A fitted model's guesses for real and hypothetical materials (not first-principles results):

crystal	space group	method	result
Al7Ga7ReTa2Y7	P4/mmm	ML-r²SCAN	bulk modulus B 93 GPa
AuF9Fe5La2O8 (0001) surface	P-3	ML-r²SCAN+U	ionisation energy 7.13 eV